Surrogate-model predictions

Q: What does ML-predicted HSE06 give for Mo on Hf's site next to Sr on Hf's site in polar orthorhombic HfO2 (remark: shallow levels aren't counted)?
A: The -4/-5 ionization level above the VBM is 5.55 eV.

Task: estimate the estimated HSE06 result for the interstitial P atom, q = +1 in wurtzite AlN.
Answer: migration barrier 1.27 eV

Task: estimate the ML-predicted HSE06 result for a Pd_Si substitution next to a manganese atom at an interstitial site in silicon (remark: shallow levels aren't counted).
Answer: E(0/-1) − E_VBM 0.99 eV

Task: estimate the surrogate r2SCAN result for vanadium migration by the interstitial mechanism in ZrO2 (P21/c) (monoclinic, charge +3).
Answer: migration barrier 2.35 eV

Q: What does ML-HSE06 give for Zn on W's site next to interstitial Cu in 2H-WSe2 (P63/mmc) (remark: shallow levels aren't counted)?
A: The E(-2/-3) − E_VBM is 1.42 eV.

Q: What does estimated HSE06 give for an extra Na atom between lattice sites paired with the Ag-on-Ca substitution at nearest-neighbour distance in alpha-CaF2 (remark: shallow levels aren't counted)?
A: The +2/+1 ionization level above the VBM is 0.68 eV.

Task: estimate the ML-predicted HSE result for a vanadium dopant on a Si site adjacent to H at an interstitial site in 3C-carborundum (remark: shallow levels aren't counted).
Answer: transition level above valence band (+2/+1) 0.6 eV

Q: What does surrogate HSE06 give for a vacancy of Al next to interstitial Cu in α-Al2O3?
A: The neutral-state association energy is 11.5 eV.

Q: What does estimated HSE06 give for the K_Ge substitutional defect as a nearest neighbour of P substituting for Ge in rutile GeO2 (remark: shallow levels aren't counted)?
A: The (0/-1) level measured from the valence band maximum is 1.31 eV.

Q: What does ML-predicted HSE06 give for zinc in place of one carbon atom next to a Co_i interstitial in cubic diamond (C)?
A: The binding energy (attraction positive) for Zn_C(-1) + Co_i(+1) → Zn_C–Co_i(0) is 2.76 eV.

Q: What does ML-predicted r2SCAN give for interstitial Ag in charge state 0 in HfZrO4 (ordered ferroelectric)?
A: The migration barrier is 1.16 eV.

Q: What does ML-estimated HSE06 give for the Na_Ga-Ni_i pair in β-Ga2O3 (C2/m)?
A: The pair binding energy (Na_Ga(-2) + Ni_i(+1) → Na_Ga–Ni_i(-1)) is 1.32 eV.

Task: estimate the ML-r2SCAN result for Y hopping via vacancies in BAs (F-43m) (zinc-blende, on B's site, paired with a vacancy of B, charge -1).
Answer: kinetic barrier to long-range diffusion 3.84 eV

Q: What does surrogate HSE06 give for Ag at a site normally held by Ga and Ta substituting for Ga side by side in cubic GaAs?
A: The defect-pair binding energy for Ag_Ga(-1) + Ta_Ga(+2) → Ag_Ga–Ta_Ga(+1) is 0.66 eV.

Q: What does estimated HSE06 give for the As_Cu-H_i pair in cuprite Cu2O?
A: The reaction energy gain for As_Cu(0) + H_i(0) → As_Cu–H_i(0) is 0.79 eV.

Task: estimate the surrogate r2SCAN result for S(i) carrying total charge +2 in ZrSiO4 (zircon-type).
Answer: kinetic barrier to long-range diffusion 1.43 eV

Task: estimate the ML-HSE06 result for a complex of the Sc_B substitutional defect and Be substituting for B at nearest-neighbour separation in bulk hexagonal BN.
Answer: binding energy (positive if they attract) (Be_B(-1) + Sc_B(0) → Be_B–Sc_B(-1)) 0.09 eV

Task: estimate the surrogate HSE06 result for substitutional Be on the In sublattice next to O at a Ga site in InGaZnO4 (P2/m) (an ordered alloy).
Answer: binding energy (positive if they attract) (between neutral defects) 2.13 eV

Task: estimate the estimated r2SCAN result for O-site As with an adjacent O vacancy in charge state -1 in HfSiO4 (zircon-type).
Answer: hopping barrier for long-range diffusion 4.02 eV

Task: estimate the surrogate HSE06 result for the Ti_Mo-W_Mo pair in bulk 2H-MoS2 (remark: shallow levels aren't counted).
Answer: CBM-referenced depth of ε(0/-1) 1.29 eV

Q: What does ML-estimated HSE06 give for a nearest-neighbor pair of a copper interstitial and substitutional calcium on the gallium sublattice in wurtzite GaN (P63mc)?
A: The binding energy with the Fermi level at the valence band's top is 0.91 eV.

Task: estimate the estimated DFT (r2SCAN) result for diffusion of interstitial vanadium in silicon dioxide (SiO2) (P3221) (α-quartz, q=+3).
Answer: migration barrier 0.59 eV

Q: What does surrogate r2SCAN give for As migration by the interstitial mechanism in SnO2 (P42/mnm) (rutile, charge -1)?
A: The migration enthalpy is 0.89 eV.

Q: What does estimated r2SCAN give for interstitially diffusing P carrying total charge +3 in Ge (Fd-3m) (diamond-cubic)?
A: The long-range migration barrier is 1.16 eV.

Q: What does surrogate HSE06 give for the 1NN complex of Sc at a site normally held by La with Sc at a site normally held by La in hexagonal La2O3 (P-3m1) (remark: shallow levels aren't counted)?
A: The E(0/-1) − E_VBM is 5.04 eV.